Ca7Sc3SiAs3N14 [Cmmm]
functional: ML-r2SCAN+rVV10
predicted bandgap energy: 1.3 eV